Values estimated by a neural network for possibly hypothetical materials.

When Mn1 Pd2 (space group No. 123) is calculated with ML-r2SCAN, the interband ε2 (0.5 eV) is 26.7.
We ran ML-r2SCAN on ZrTi3Nb5Mo5 (space group P4/nmm) and found that its interband ε2 (0.5 eV) is 138.
When MgAl5Zn13 (space group P6/mmm) is calculated with ML-r2SCAN, the interband ε2 (0.5 eV) is 216.
When Sc9 Se1 Te11 (space group No. 2) is calculated with ML-r2SCAN+rVV10, the interband ε2 (0.5 eV) is 3.04.
When Au1 Ca4 Ga1 N2 (space group No. 187) is calculated with ML-r2SCAN, the interband ε2 (0.5 eV) is 20.4.
When Ga2BiAs (space group P-4m2) is calculated with ML-r2SCAN+rVV10, the interband ε2 (0.5 eV) is 4.25.
When MoNi5Ga4 (space group Pbam) is calculated with ML-r2SCAN, the interband ε2 (0.5 eV) is 79.
We ran ML-r2SCAN on Au2 Ca2 Si4 Y1 Zn2 (space group No. 71) and found that its interband ε2 (0.5 eV) is 34.1.
We ran ML-r2SCAN on Au3 Ge3 Pt2 (space group No. 59) and found that its interband ε2 (0.5 eV) is 86.
When Ni9 Sn1 (space group No. 166) is calculated with ML-r2SCAN, the interband ε2 (0.5 eV) is 103.
We ran ML-r2SCAN on Cu3 Mg1 Sb3 Sc2 (space group No. 99) and found that its interband ε2 (0.5 eV) is 9.9.
We ran ML-r2SCAN on As9 Ga19 Ir18 Y6 Yb6 (space group No. 25) and found that its interband ε2 (0.5 eV) is 43.9.
We ran ML-r2SCAN on LaMg3Ni2Ge6 (space group R3m) and found that its interband ε2 (0.5 eV) is 56.
When Ni6Ga2C (space group Fm-3m) is calculated with ML-r2SCAN, the interband ε2 (0.5 eV) is 55.
When H4 Pd1 Sc5 (space group No. 160) is calculated with ML-r2SCAN, the interband ε2 (0.5 eV) is 59.
When Ag3 La3 Si8 (space group No. 71) is calculated with ML-r2SCAN, the interband ε2 (0.5 eV) is 65.
We ran ML-r2SCAN on Tb4Zn4Mo4AsAu3 (space group P4mm) and found that its interband ε2 (0.5 eV) is 52.
We ran ML-r2SCAN on Ag1 Y2 (space group No. 164) and found that its interband ε2 (0.5 eV) is 49.
When Ag1 C1 Ti2 Zr1 (space group No. 123) is calculated with ML-r2SCAN, the interband ε2 (0.5 eV) is 18.6.
When Fe1 Ga1 Te2 (space group No. 160) is calculated with ML-r2SCAN+rVV10, the interband ε2 (0.5 eV) is 3.72.
We ran ML-r2SCAN on Ir2HfAl (space group P4/mmm) and found that its interband ε2 (0.5 eV) is 11.1.
We ran ML-r2SCAN on Ag9 B2 Sr3 (space group No. 71) and found that its interband ε2 (0.5 eV) is 79.
We ran ML-r2SCAN on Cr2 In2 N5 Th2 (space group No. 119) and found that its interband ε2 (0.5 eV) is 16.4.
When Bi1 Sn2 Te3 Y6 (space group No. 12) is calculated with ML-r2SCAN+rVV10, the interband ε2 (0.5 eV) is 1.27.